Estimates, from a fitted model

ML-estimated volume per atom V₀ [Å³]
Ag0.92Cu0.08AlS2: 20.7
V<sub>0.06</sub>Al<sub>3.94</sub>CN<sub>3</sub>O (Cmc2<sub>1</sub>, #36): 11.58
Mg<sub>2</sub>SnGeP<sub>4</sub>: 23.2
calcium silver iron oxide Ca<sub>2</sub>Ag<sub>3</sub>FeO<sub>6</sub>: 13.92
NaGaAs<sub>2</sub>O<sub>7</sub>: 11.94
K2Sr7Al6F34 (C2/m): 13.42
Pr<sub>4</sub>NiBr<sub>2</sub>O<sub>6</sub>: 16.82
Rb<sub>2</sub>SrP<sub>4</sub>O<sub>12</sub>: 15.72